In place of calculations or measurements, all entries below give a machine-learned model's estimate of what the named method would yield. Some random noise has been added.

Our ML-estimated r²SCAN estimate of the dopant segregation energy (positive if the dopant prefers the semiconductor interior to every interface site) for interstitial Ni at the SiGe(001) face beneath a layer of a-Ti0.8Si0.2O2 (remark: an idealized interface; a learned potential made the glass) is 0.0 eV.
With ML-estimated HSE, the binding energy (positive means attraction) for neutral defects for the Mo–Ru complex (Mo$_{\mathrm{i}}$–Ru$_{\mathrm{Ge}}$) in germanium is 1.4 eV.
For the binding energy of the complex (energy released on pairing) for neutral defects for a vacancy of Si next to Mg on Si's site in zinc-blende SiGe (F-43m, an ordered alloy), the ML-estimated HSE value is about 1.82 eV.
We consider a-SrO on SiGe(001) with a single Sb atom replacing Si at the interface (remark: an idealized interface; a learned potential made the glass), for which the ML-estimated r²SCAN interfacial segregation energy is -0.4 eV.
In the ML-estimated HSE description of the Bᵢ–Wᵢ pair in α-germanium, the E_bind (positive = bound) for neutral defects is 2.2 eV.
At the ML-estimated HSE level, the pairing energy for neutral pair from neutral constituents (> 0 is attractive) for Sr_Si–Mn_Si in 4H-SiC is about 1.11 eV.
The ML-estimated HSE number for the association energy (energy released on pairing) for neutral defects of a vacancy of O next to interstitial Hf in HfO2 (Pca21) is 0.2 eV.
For the best-site segregation energy for one Cl atom in an interstitial position at the a-Sc0.9Hf0.1O1.55/Si(001) interface (remark: an idealized interface; a learned potential made the glass), the ML-estimated r²SCAN value is -6.3 eV.
Here the pair binding energy for neutral defects (positive if bound) for the F-Li pair (F_Si–Li_Ge) in zinc blende SiGe (ordered arrangement of the alloy atoms) is given by ML-estimated HSE as 3.3 eV.
